# Output of a DFT surrogate for possibly hypothetical materials

When neutral V_S in SrGe3S4 (space group Pm, #6) (at the S-rich extreme) is calculated with ML-HSE06+D3, the formation enthalpy is 2.34 eV.
We ran ML-r2SCAN with HSE06's shift on amorphous Zr48Ta27Si25 oxide (remark: a learned potential made the glass; this method failed a lab check) and found that its estimated Tauc gap energy ET is 5.04 eV.
When PtCoO2 in contact with β-Ga2O3(-201) is calculated with ML-r2SCAN with HSE06 band edges (remark: this method failed a lab check), the Schottky barrier Φn is 2.00 eV.
When CoNaGe2O6 (space group Cm, #8) is calculated with ML-r2SCAN meta-GGA, the electronic part of the relative permittivity at the r²SCAN level is 3.89.
We ran ML-r2SCAN+rVV10 on SrCuAs(0001) with a titanium monosilicide (001) overlayer (remark: this method failed a lab check) and found that its ideal work of separation (W_sep) is 1.14 J/m^2.
When Mg_Sc in ScCa2SbO6 (space group Fm-3m, #225) is calculated with ML-r2SCAN with HSE06 band edges (remark: further charges may be stable), the charge-state transition level (0/-1) referenced to the VBM is 0.87 eV.
We ran ML-r2SCAN meta-GGA on V3Si on ZnSe(001) and found that its interfacial energy σ is 0.94 J/m^2.
When amorphous W71B29 is calculated with ML-r2SCAN meta-GGA (remark: a learned potential made the glass), the energy of formation is 0.11 eV atom⁻¹.